# A fitted model's guesses for real and hypothetical materials (not first-principles results)

La3B9P8N4 (P-3m1, #164) / ML-r2SCAN+rVV10 / bulk modulus K: 124 GPa
Sr4Al5Re6O25 (I23, #197) / ML-r2SCAN / bulk modulus K: 146 GPa
Dy3Ti16InN23 (P-31m) / ML-r2SCAN / bulk modulus K: 220 GPa
PtTi11O24 (Cm, #8) / ML-r2SCAN / bulk modulus K: 200 GPa